Estimates only: a machine-learned model predicted what each named method would give, and no value below is a calculation or measurement. Some random noise has been added.

Using surrogate HSE06 hybrid DFT, we find that the total cluster binding energy for the vacancy-dopant cluster Se2B2V in germanium (Ge) (remark: all defects neutral) is 5.1 eV.
Result for substitutional Ge at the silicon(111) face beneath a layer of Ti5Sn3 (remark: an idealized interface), surrogate r2SCAN meta-GGA level, dopant segregation energy: 0.24 eV.
Estimated binding energy of the complex for neutral defects (energy cost of separating the pair) for a vacancy–sodium defect pair (Vac_Ge–Naᵢ) in zinc blende GeSi (#216, compositionally ordered alloy) (surrogate HSE06 hybrid DFT): about 1.02 eV.
Surrogate HSE06 hybrid DFT | Se on P's site next to vanadium on Ga's site in zinc-blende GaP (F-43m) | complex binding energy for neutral defects (energy released on pairing) | 0.7 eV
Property: best-site segregation energy; system: an extra Ru atom between lattice sites at the interface between sodium and silicon(001) (remark: an idealized interface); surrogate r2SCAN meta-GGA value: -1.2 eV.
The surrogate r2SCAN meta-GGA interfacial work of separation (both surfaces relaxed, impurity retained by the one that binds it more strongly) for monoclinic tungsten trioxide-structured tungsten trioxide (010) coated with copper(111), with C at 4.5 atoms per nm² at the boundary (remark: not checked against measurements) is 0.65 J m⁻².
As for a vacancy of S next to Hf on Zn's site in zinc-blende ZnS (F-43m), the E$_b$ for neutral pair from neutral constituents (positive means attraction) with surrogate HSE06 hybrid DFT comes out at 1.49 eV.
Question: For Zr at an interstitial site at the junction of Pt7Cu (relaxed from COD 9017665) and SiGe(110) (remark: an idealized interface), what is the interfacial segregation energy (energy at the preferred interface site, taking the semiconductor interior as zero) in surrogate r2SCAN meta-GGA? Answer: -3.92 eV.
The surrogate r²SCAN+rVV10 impurity-modified work of separation for platinum(001) bonded to titanium disilicide (001) (C54 type) with 4.3 atoms/nm² of Zr in between (remark: this method has passed no lab check, and failed one on pairs that react) is 4.0 J m⁻².
